Learned estimates of DFT results for real and hypothetical materials (not first-principles results)

| formula | symmetry | method | remark | highest Γ-point phonon frequency [cm-1] |
|---|---|---|---|---|
| Zr2TiO6 | P42/mnm | ML-r2SCAN | without LO-TO splitting | 793 |
| Hf-Au-Al compound Hf₆Au₇Al₁₆ | Fm3̄m, cubic | ML-r2SCAN | without LO-TO splitting | 387 |
| Ta₅Mo₂C₅ (tantalum molybdenum carbide) | I4/mmm, tetragonal | ML-r2SCAN | without LO-TO splitting | 687 |
| Ba₇LaV₅CrO₂₀ | P3̄m1, trigonal | ML-r2SCAN | without LO-TO splitting | 823 |
| GeMoO₂ | P1̄, triclinic | ML-r2SCAN | without LO-TO splitting | 604 |
| RbBS2 | R-3m | ML-r2SCAN | without LO-TO splitting | 973 |
| K-Ta-Y compound KTaY₅ | P2₁, monoclinic | ML-r2SCANh | without LO-TO splitting | 187 |
| HfTaSn2S8 | C2/m | ML-r2SCAN+rVV10 | without LO-TO splitting | 368 |
| La2Te3 | Pnma | ML-r2SCAN | without LO-TO splitting | 162 |
| Mn₃Fe₄O₂F₁₄ | P1, triclinic | ML-r2SCAN+U | without LO-TO splitting | 660 |
| SrAgCuSiSe₄ | I4̄, tetragonal | ML-r2SCANh | without LO-TO splitting | 415 |
| Ba₂In₂Ge₂O₇ | Pnma, orthorhombic | ML-r2SCAN | without LO-TO splitting | 778 |
| Ca-Ni-Ga compound CaNiGa | P6₃/mmc, hexagonal | ML-r2SCAN | without LO-TO splitting | 249 |
| Er(HCoO2)3 | R3m | ML-r2SCAN | without LO-TO splitting | 3193 |
| CaFe(CO3)2 | P63/mmc | ML-r2SCAN+U | without LO-TO splitting | 1464 |
| CoCr₅O₁₂ (cobalt chromium oxide) | C2/m, monoclinic | ML-r2SCAN+U+rVV10 | without LO-TO splitting | 718 |
| NiV₂MoO₉ (nickel vanadium molybdenum oxide) | C2/m, monoclinic | ML-r2SCAN+U | without LO-TO splitting | 1024 |
| Zr(HPO4)F2 | P-1 | ML-r2SCAN+rVV10 | without LO-TO splitting | 3570 |
| Zr(TeO₃)₂ | P4₁2₁2, tetragonal | ML-r2SCAN | without LO-TO splitting | 854 |
| Ba₂YInS₅ (barium yttrium indium sulfide) | Cmc2₁, orthorhombic | ML-r2SCAN+rVV10 | without LO-TO splitting | 355 |
| Sr₃Co₂O₆ (strontium cobalt oxide) | C2/m, monoclinic | ML-r2SCAN+U | without LO-TO splitting | 625 |
| SnMg₂IrO₈ (tin magnesium iridium oxide) | Cmmm, orthorhombic | ML-r2SCAN | without LO-TO splitting | 792 |
| SrZnNiO₃ (strontium zinc nickel oxide) | Pmmm, orthorhombic | ML-r2SCAN+U | without LO-TO splitting | 646 |
| Tl(OH)₃ | R3̄, rhombohedral | ML-r2SCAN | without LO-TO splitting | 3187 |